Estimates for ideal, clean interfaces

surrogate r2SCAN+rVV10 gives the Y2BiO2(101)/Ba4As2O(001) interface (remark: this method failed a lab check: work of separation) a work of interfacial separation of 1.06 J/m2.
surrogate r2SCAN+rVV10 predicts that the Ir(100)/MgGeN2(010) interface (remark: this method failed a lab check: work of separation) has a work of interfacial separation of 3.06 J/m2.
surrogate r2SCAN+rVV10 gives the CdF2(111)/Ho2O2Se(0001) interface a work of interfacial separation of 1.61 J/m2.
surrogate r2SCAN+rVV10 gives Fm-3m TiC(100) on Fm-3m KI(100) (remark: this method failed a lab check: work of separation) a work of interfacial separation of 0.27 J/m2.
surrogate r2SCAN+rVV10 gives the bcc W(110)/NaLuS2(10-14) interface (remark: this method failed a lab check: work of separation) a work of interfacial separation of 1.29 J/m2.
surrogate r2SCAN+rVV10 predicts that P21/m Ir4Si5(001) on C2/m SrBi2O4(100) (remark: this method failed a lab check: work of separation) has a work of interfacial separation of 0.96 J/m2.
surrogate r2SCAN+rVV10 predicts that the FePd(001)/ZrS2(0001) interface (remark: this method failed a lab check: work of separation) has a work of interfacial separation of 2.36 J/m2.
surrogate r2SCAN+rVV10 gives the Er(10-10)/SrSiO3(11-1) interface (remark: this method failed a lab check: work of separation) a work of interfacial separation of 1.39 J/m2.
surrogate r2SCAN+rVV10 gives Ru(0001) on LaInO3(010) (orthorhombic perovskite structure) (remark: this method failed a lab check: a work of adhesion's change between two substrates) a work of separation (WoS) of 2.35 J/m2.
surrogate r2SCAN+rVV10 gives the CoGa3(111)/MgB4(100) interface (remark: this method failed a lab check: work of separation) a work of interfacial separation of 1.61 J/m2.
surrogate r2SCAN+rVV10 gives the NiS(10-11)/SiTe2(01-11) interface a work of interfacial separation of 0.58 J/m2.
surrogate r2SCAN+rVV10 gives the FeAl6(001)/Hf5Te4(110) interface a work of interfacial separation of 1.27 J/m2.
surrogate r2SCAN+rVV10 gives the hexagonal Co(0001)/MgB2(10-11) interface a work of interfacial separation of 3.83 J/m2.
surrogate r2SCAN+rVV10 predicts that Ca(001) on SnO2(101) (rutile structure) (remark: this method failed a lab check: a work of adhesion's change between two substrates) has a work of separation (WoS) of 3.37 J/m2.
surrogate r2SCAN+rVV10 predicts that the V3S(101)/Pd2B(010) interface has a work of interfacial separation of 3.13 J/m2.
surrogate r2SCAN+rVV10 gives the Ba2ZnAs2(010)/hexagonal BN(0001) interface a work of interfacial separation of 0.35 J/m2.
surrogate r2SCAN+rVV10 predicts that the Ta4AlC3(0001)/Pd7Se4(110) interface has a work of interfacial separation of 3.8 J/m2.
surrogate r2SCAN+rVV10 predicts that I4/mmm CaO2(001) on Cc BiScO3(010) has a work of interfacial separation of 0.63 J/m2.
surrogate r2SCAN+rVV10 gives Im-3m Ta(100) on P63/mmc Re(10-10) a work of interfacial separation of 5.36 J/m2.
surrogate r2SCAN+rVV10 gives the Pd3S(110)/ZnSnF6(01-12) interface (remark: this method failed a lab check: work of separation) a work of interfacial separation of 0.48 J/m2.
surrogate r2SCAN+rVV10 predicts that Pm-3n V3Si(111) on Fm-3m Ag(111) has a work of interfacial separation of 2.52 J/m2.
surrogate r2SCAN+rVV10 gives the Sn(110)/Sr2Nb2O7(010) interface (remark: this method failed a lab check: work of separation) a work of interfacial separation of 0.34 J/m2.
surrogate r2SCAN+rVV10 predicts that the Hf3Te2(001)/Bi2Ir2O7(100) interface has a work of interfacial separation of 0.55 J/m2.
surrogate r2SCAN+rVV10 predicts that P-62m TaN(10-10) on Pnma PdGe(101) has a work of interfacial separation of 2.9 J/m2.
surrogate r2SCAN+rVV10 predicts that the V5Si3(100)/Li2CN2(101) interface (remark: this method failed a lab check: work of separation) has a work of interfacial separation of 1.17 J/m2.
surrogate r2SCAN+rVV10 predicts that Fm-3m Al(111) on P-3m1 SrMg2N2(0001) (remark: this method failed a lab check: work of separation) has a work of interfacial separation of 1.3 J/m2.
surrogate r2SCAN+rVV10 predicts that Immm Sr2PdO3(001) on Cmcm La3TaO7(110) has a work of interfacial separation of 1.03 J/m2.
surrogate r2SCAN+rVV10 gives Li(110) on Zr-terminated Zr2SnC(0001) (211 MAX structure) (remark: this method has passed no lab check, and failed one on pairs that react) a work of separation (WoS) of 1.95 J/m2.
surrogate r2SCAN+rVV10 predicts that P63/mmc Sm(0001) on I4122 CdAs2(100) (remark: this method failed a lab check: work of separation) has a work of interfacial separation of 2.05 J/m2.
surrogate r2SCAN+rVV10 gives Co(0001) on Al-ended Ti3AlC2(0001) (312 MAX structure) (remark: this method has passed no lab check, and failed one on pairs that react) a work of separation (WoS) of 3.82 J/m2.
surrogate r2SCAN+rVV10 gives the LiPd(10-10)/tetragonal PbTiO3(100) interface (remark: this method failed a lab check: work of separation) a work of interfacial separation of 2.05 J/m2.
surrogate r2SCAN+rVV10 gives the Ti(10-11)/Ir(111) interface a work of interfacial separation of 6.33 J/m2.